Machine-learning estimates, not calculations

| crystal | space group | case | method | result |
|---|---|---|---|---|
| wurtzite GaN | P63mc, hexagonal | Li(Ga)-Mn(i) associate | surrogate hybrid DFT (HSE06) | E_bind (energy released on pairing) for neutral pair from neutral constituents 5.58 eV |
| bromellite (BeO) | - | Ge(Be)-Cu(i) associate | surrogate hybrid DFT (HSE06) | E_bind (energy released on pairing) for E_F at the CBM 0.77 eV |
| rhombohedral AlLaO3 | - | B(La)-K(La) associate | surrogate hybrid DFT (HSE06) | E_bind (energy released on pairing) for (B(La)-K(La)) (q = -4) from B(La) (q = -2) + K(La) (q = -2) -0.19 eV |
| 3C-SiC | - | Cu(i)-Fe(i) associate | ML-predicted hybrid DFT (HSE06) | E_bind (energy released on pairing) for (Cu(i)-Fe(i)) (q = +1) from Cu(i) (q = +1) + Fe(i) (q = 0) 0.57 eV |
| HfO2 | Pca21 | C on Hf's site next to Lu on Hf's site | estimated hybrid DFT (HSE06) | E_bind (energy released on pairing) for (C(Hf)-Lu(Hf)) (q = -5) from C(Hf) (q = -4) + Lu(Hf) (q = -1) -0.16 eV |
| theta-Al2O3 | C2/m, monoclinic | Be(Al)-Cd(Al) associate | ML-predicted hybrid DFT (HSE06) | E_bind (energy released on pairing) for E_F at the VBM 0.15 eV |
| ceria (CeO2) | - | Ba(Ce)-V(O) associate | ML-estimated hybrid DFT (HSE06) | E_bind (energy released on pairing) for (Ba(Ce)-V(O)) (q = +2) from Ba(Ce) (q = 0) + V(O) (q = +2) 0.67 eV |
| ZnGaInO4 | P2/m, monoclinic | Li(Ga)-P(In) associate, compositionally ordered alloy | ML-hybrid DFT (HSE06) | E_bind (energy released on pairing) for (Li(Ga)-P(In)) (q = +2) from Li(Ga) (q = 0) + P(In) (q = +2) 0.68 eV |
| diamond cubic Si | - | Co(i)-F(i) associate | surrogate hybrid DFT (HSE06) | E_bind (energy released on pairing) for (Co(i)-F(i)) (q = +2) from Co(i) (q = +1) + F(i) (q = +1) -0.14 eV |
| c-In2O3 | - | F(O)-Cu(i) associate | ML-estimated hybrid DFT (HSE06) | E_bind (energy released on pairing) for E_F at midgap -0.44 eV |
| β-Ga2O3 | C2/m | Y on Ga's site next to a vacancy of O | surrogate hybrid DFT (HSE06) | E_bind (energy released on pairing) for neutral pair from neutral constituents -0.02 eV |
| CuAu-I ordered In0.5Ga0.5As | P-4m2, tetragonal | Re(Ga)-W(Ga) associate, compositionally ordered alloy | ML-hybrid DFT (HSE06) | E_bind (energy released on pairing) for neutral pair from neutral constituents 0.18 eV |
| 2H-AlN | - | Mn(Al)-S(N) associate | surrogate hybrid DFT (HSE06) | E_bind (energy released on pairing) for E_F at the CBM 0.92 eV |
| alpha-quartz SiO2 | - | Sn(Si)-V(Si) associate | ML-estimated hybrid DFT (HSE06) | E_bind (energy released on pairing) for (Sn(Si)-V(Si)) (q = 0) from Sn(Si) (q = 0) + V(Si) (q = 0) 1.53 eV |
| Ge-I | - | Cl(Ge)-O(i) associate | estimated hybrid DFT (HSE06) | E_bind (energy released on pairing) for (Cl(Ge)-O(i)) (q = +3) from Cl(Ge) (q = +3) + O(i) (q = 0) 0.52 eV |
| wurtzite ZnO | - | Li(Zn)-C(i) associate | surrogate hybrid DFT (HSE06) | E_bind (energy released on pairing) for (Li(Zn)-C(i)) (q = 0) from Li(Zn) (q = -1) + C(i) (q = +1) 1.22 eV |
| alpha-quartz GeO2 | - | Hf(Ge)-Fe(i) associate | ML-predicted hybrid DFT (HSE06) | E_bind (energy released on pairing) for (Hf(Ge)-Fe(i)) (q = +2) from Hf(Ge) (q = 0) + Fe(i) (q = +2) 0.34 eV |
| m-ZrO2 | - | Cu(Zr)-Ge(Zr) associate | ML-estimated hybrid DFT (HSE06) | E_bind (energy released on pairing) for (Cu(Zr)-Ge(Zr)) (q = -2) from Cu(Zr) (q = -2) + Ge(Zr) (q = 0) 0.52 eV |
| zincblende Si0.5Ge0.5 | - | Sb(Si)-F(i) associate, compositionally ordered alloy | ML-estimated hybrid DFT (HSE06) | E_bind (energy released on pairing) for E_F at the CBM 0.41 eV |
| zincblende InP | - | V(In)-N(i) associate | ML-predicted hybrid DFT (HSE06) | E_bind (energy released on pairing) for (V(In)-N(i)) (q = -2) from V(In) (q = -2) + N(i) (q = 0) 1.62 eV |
| C-type Y2O3 | - | W(Y)-Cl(i) associate | ML-hybrid DFT (HSE06) | E_bind (energy released on pairing) for (W(Y)-Cl(i)) (q = -2) from W(Y) (q = -1) + Cl(i) (q = -1) 0.51 eV |
| HfZrO4 | Pc | Na on Hf's site next to interstitial H, an ordered alloy | ML-hybrid DFT (HSE06) | E_bind (energy released on pairing) for (Na(Hf)-H(i)) (q = 0) from Na(Hf) (q = -1) + H(i) (q = +1) 0.74 eV |
| sinoite (Si2N2O) | - | Hf(Si)-Te(N) associate | ML-hybrid DFT (HSE06) | E_bind (energy released on pairing) for (Hf(Si)-Te(N)) (q = -3) from Hf(Si) (q = -2) + Te(N) (q = -1) 0.34 eV |
| 2H-WSe2 | - | B(W)-Re(W) associate | ML-predicted hybrid DFT (HSE06) | E_bind (energy released on pairing) for (B(W)-Re(W)) (q = -1) from B(W) (q = -2) + Re(W) (q = +1) 0.83 eV |
| cubic Sc2O3 | Ia-3 | Sn on Sc's site next to interstitial Cl | estimated hybrid DFT (HSE06) | E_bind (energy released on pairing) for (Sn(Sc)-Cl(i)) (q = +3) from Sn(Sc) (q = +1) + Cl(i) (q = +2) -0.54 eV |
| rutile SnO2 | - | Cd(Sn)-Sb(Sn) associate | ML-predicted hybrid DFT (HSE06) | E_bind (energy released on pairing) for (Cd(Sn)-Sb(Sn)) (q = +1) from Cd(Sn) (q = 0) + Sb(Sn) (q = +1) 0.26 eV |
| B1 MgO | - | Na(Mg)-Y(Mg) associate | estimated hybrid DFT (HSE06) | E_bind (energy released on pairing) for (Na(Mg)-Y(Mg)) (q = 0) from Na(Mg) (q = -1) + Y(Mg) (q = +1) 0.43 eV |
| zincblende GaP | - | Al(Ga)-Cl(i) associate | surrogate hybrid DFT (HSE06) | E_bind (energy released on pairing) for (Al(Ga)-Cl(i)) (q = 0) from Al(Ga) (q = 0) + Cl(i) (q = 0) 0.3 eV |
| zincblende ZnS | F-43m, cubic | Mg(Zn)-F(i) associate | estimated hybrid DFT (HSE06) | E_bind (energy released on pairing) for E_F at the CBM 0.32 eV |
| ZB GaAs | - | Fe(Ga)-Te(As) associate | ML-predicted hybrid DFT (HSE06) | E_bind (energy released on pairing) for neutral pair from neutral constituents 1.44 eV |
| A-La2O3 | - | Re(La)-Cu(i) associate | ML-predicted hybrid DFT (HSE06) | E_bind (energy released on pairing) for (Re(La)-Cu(i)) (q = -2) from Re(La) (q = -1) + Cu(i) (q = -1) 1.32 eV |